| formula | theory | shortest distance across [Å] |
|---|---|---|
| Pt(111) grown on SrSn2As2(0001) | ML-r2SCAN+rVV10 | 2.6 |